# Neural-network predictions for possibly hypothetical materials (not calculations)

| Crystal | Space group | Theory | Predicted minimum direct band gap with spin-orbit coupling [eV] |
|---|---|---|---|
| CsNaCeBr6 | P-31c | ML-HSE06 | 2.52 |